# Machine-learning estimates for materials that may not exist

Crystal & Space group & Theory & R2SCAN gap without the coupling [eV] \\
\hline
Cs2Al2P2O & C2/m & ML-r²SCAN & 2.19 \\
GaBa₂P₃O₁₁ & P2₁ & ML-r²SCAN & 5.52 \\
C₆H₅NS₄ & P2₁/c & ML-r²SCAN & 2.24 \\
Rb2Na2Li3CeF13 & P1 & ML-r²SCAN & 1.62 \\
K2Na2ThMgF10 & Pnma & ML-r²SCAN & 7.55 \\
Si₂₀H₄₀N₄S₂ & P1 & ML-r²SCAN & 3.61 \\
Rb2PtIn2O6 & C2/m & ML-r²SCAN & 2.63 \\
N₈H₆S₂ & P2₁/c & ML-r²SCAN & 4.36 \\